A fitted model's guesses

When HoRh (110) covered by silver (110) is calculated with ML-r2SCAN+rVV10 (remark: this method failed a lab check), the work of separation is 2.43 J m⁻².
When hexagonal gallium nitride (10-10) covered by tetrapalladium sulfide (100), fit 2 is calculated with ML-r2SCAN+rVV10 (remark: this method failed a lab check), the work of separation is 2.46 J m⁻².
When neodymium monosulfide (100) covered by Ba3As2O8 (0001) is calculated with ML-r2SCAN+rVV10 (remark: this method failed a lab check), the work of separation is 0.60 J m⁻².
When Sc3InN (100) covered by thallium (0001) is calculated with ML-r2SCAN+rVV10 (remark: this method failed a lab check), the work of separation is 1.59 J m⁻².
We ran ML-r2SCAN+rVV10 on AlInP2 (100) [zincblende (110)] covered by Zr2Se (010) (remark: this method failed a lab check) and found that its work of separation is 2.28 J m⁻².
When tantalum oxynitride (111) covered by aluminum (100) is calculated with ML-r2SCAN+rVV10 (remark: this method failed a lab check), the work of separation is 1.56 J m⁻².
When Pm-3m TiIr3(110) on R-3m Bi2Te3(0001) is calculated with ML-r2SCAN+rVV10 (remark: this method failed a lab check), the work of separation is 2.34 J m⁻².
When Fm-3m NdSb(100) on P63mc BeO(11-20), fit 4 is calculated with ML-r2SCAN+rVV10 (remark: this method failed a lab check), the work of separation is 0.45 J m⁻².